Estimates from a network trained on simulations for known or invented materials:

LaScSb2 [No. 123]
functional: ML-r2SCAN+rVV10
Drude plasma frequency: 2.36 eV

YCa2MgCu [No. 123]
functional: ML-DFT (r2SCAN)
Drude plasma frequency: 3.31 eV

Rb2Ce5Zn2Ga4O8 [No. 107]
functional: ML-DFT (r2SCAN)
Drude plasma frequency: 1.83 eV

Hf2Ni3Mg [No. 194]
functional: ML-DFT (r2SCAN)
Drude plasma frequency: 3.33 eV

CaPd5Ge [No. 123]
functional: ML-DFT (r2SCAN)
Drude plasma frequency: 4.44 eV

NiCd [P4/mmm]
functional: ML-DFT (r2SCAN)
Drude plasma frequency: 6.06 eV

AlV3Zn3Mo2W14 [No. 26]
functional: ML-DFT (r2SCAN)
Drude plasma frequency: 3.48 eV

La2AuZn3Al4 [Cmmm]
functional: ML-DFT (r2SCAN)
Drude plasma frequency: 4.43 eV

SrAuPbGe2 [No. 119]
functional: ML-DFT (r2SCAN)
Drude plasma frequency: 4.35 eV

Sm3Mn4Ag3As9P [No. 12]
functional: ML-DFT (r2SCAN)
Drude plasma frequency: 2.78 eV

Sc2Ni12P7 [No. 174]
functional: ML-DFT (r2SCAN)
Drude plasma frequency: 1.90 eV

CeSi2Ni2Te9Mo6 [P1]
functional: ML-DFT (r2SCAN)
Drude plasma frequency: 0.64 eV